Surrogate-model predictions

c-BN, 1NN complex of Sn at a site normally held by B with Ta occupying one B site / surrogate HSE06 (remark: shallow levels aren't counted) / energy of the -1/-2 transition above the valence band top: 5.69 eV
w-AlN, Mg at a site normally held by Al as a nearest neighbour of Sn at a site normally held by Al / ML-estimated HSE06 (remark: shallow levels aren't counted) / location of ε(0/-2) above the valence band edge: 4.96 eV
bixbyite In2O3, complex of the N_i defect and Y substituting for In at nearest-neighbour separation / estimated HSE06 (remark: shallow levels aren't counted) / energy of the +2/+1 transition above the valence band top: 1.29 eV
α-quartz SiO2 (P3221), nearest-neighbor pair of cadmium substituting for silicon and boron replacing a silicon atom / ML-predicted HSE06 (remark: shallow levels aren't counted) / +1/0 level relative to the VBM: 0.34 eV
polar orthorhombic HfO2, 1NN complex of interstitial H with Nb occupying one Hf site / ML-HSE06 (remark: shallow levels aren't counted) / location of ε(-1/-2) above the valence band edge: 4.68 eV
beta-Ga2O3 (C2/m), complex of molybdenum replacing a gallium atom and a Zr_Ga substitution / ML-predicted HSE06 (remark: shallow levels aren't counted) / transition level above valence band (+3/+2): 1.7 eV
cubic Y2O3, nearest-neighbor pair of a Li_i interstitial and a Zr atom occupying an Y site / ML-HSE06 (remark: shallow levels aren't counted) / +1/0 ionization level above the VBM: 4.87 eV
C (Fd-3m), chlorine substituting for carbon next to germanium on the carbon site / ML-predicted HSE06 (remark: shallow levels aren't counted) / transition level above valence band (+1/0): 3.4 eV
zinc-blende GaAs, N_As-Nb_Ga pair / estimated HSE06 (remark: shallow levels aren't counted) / location of ε(+2/+1) above the valence band edge: 0.13 eV
cubic AlAs, Fe on Al's site next to a vacancy of Al / surrogate HSE06 (remark: shallow levels aren't counted) / +1/0 level, VBM-referenced: 0.1 eV
3C-SiC (F-43m), B on C's site next to interstitial Mn / ML-HSE06 (remark: shallow levels aren't counted) / thermodynamic +2/+1 level above the valence band: 0.89 eV
MgO (Fm-3m), Lu_Mg-Y_Mg pair / estimated HSE06 (remark: shallow levels aren't counted) / +2/+1 charge-state transition energy above the VBM: 5.74 eV
Si2N2O (Cmc21), beryllium on the silicon site beside aluminum in place of one silicon atom / ML-predicted HSE06 (remark: shallow levels aren't counted) / transition level above valence band (+1/0): 0.22 eV
alpha-SnO (P4/nmm), carbon substituting for oxygen paired with silicon in place of one tin atom / ML-HSE06 (remark: shallow levels aren't counted) / ε(+6/+4) − E_V: 0.09 eV
wurtzite BeO, K on Be's site next to interstitial Cl / ML-estimated HSE06 (remark: shallow levels aren't counted) / transition level above valence band (0/-1): 5.95 eV
hafnon, HfSiO4, B on Si's site next to Mn on Hf's site / surrogate HSE06 (remark: shallow levels aren't counted) / position of the +2/+1 level above the VBM: 0.22 eV